# Values estimated by a neural network (not calculations)

ML-r2SCAN+rVV10 with HSE06 band edges run on hexagonal Zn(0001)/orthorhombic Ta3N5(001) Schottky contact (remark: this method failed a lab check) finished: electron barrier = 0.4 eV
ML-r2SCAN+rVV10 with HSE06 band edges run on cubic Pb(110)/cubic Cu2O(111) Schottky contact (remark: this method failed a lab check) finished: electron barrier = 0.8 eV
ML-r2SCAN+rVV10 with HSE06 band edges run on I4/mmm WSi2(001) on Pnma SrTa2O6(100) (remark: this method failed a lab check) finished: electron barrier = 0.3 eV
ML-r2SCAN+rVV10 with HSE06 band edges run on I41/amd YSi2(001) on R-3c MgCO3(10-14) (remark: this method failed a lab check) finished: electron barrier = 2.5 eV
ML-r2SCAN+rVV10 with HSE06 band edges run on cubic Cu(100)/orthorhombic Sc2Se3(001) Schottky contact (remark: this method failed a lab check) finished: electron barrier = 0.2 eV
ML-r2SCAN+rVV10 with HSE06 band edges run on tetragonal MoO2(100)/cubic ZrO2(110) Schottky contact (remark: this method failed a lab check) finished: electron barrier = 2.1 eV
ML-r2SCAN+rVV10 with HSE06 band edges run on hexagonal Co(0001)/hexagonal MoS2(0001) Schottky contact (remark: this method failed a lab check) finished: electron barrier = 0.6 eV
ML-r2SCAN+rVV10 with HSE06 band edges run on tetragonal TiAl3(112)/rhombohedral MgCN2(01-12) Schottky contact (remark: this method failed a lab check) finished: electron barrier = 1.9 eV
ML-r2SCAN+rVV10 with HSE06 band edges run on Fm-3m VN(100) on Immm Na2PdO2(001), fit 2 (remark: this method failed a lab check) finished: electron barrier = 1.4 eV
ML-r2SCAN+rVV10 with HSE06 band edges run on P6/mmm HfB2(10-11) on Pnma GeS(100) (remark: this method failed a lab check) finished: electron barrier = 0.7 eV
ML-r2SCAN+rVV10 with HSE06 band edges run on cubic Cu(111)/orthorhombic Ca2Si(001) Schottky contact (remark: this method failed a lab check) finished: electron barrier = 0.5 eV
ML-r2SCAN+rVV10 with HSE06 band edges run on cubic Cu(111)/tetragonal AgTcO4(001) Schottky contact (remark: this method failed a lab check) finished: electron barrier = 0.2 eV